cubic K<sub>0.4</sub>Na<sub>1.6</sub>Ni<sub>2</sub>S<sub>3</sub>O<sub>12</sub> (P2<sub>1</sub>3, cubic)'s ML-estimated refraction index is 1.6.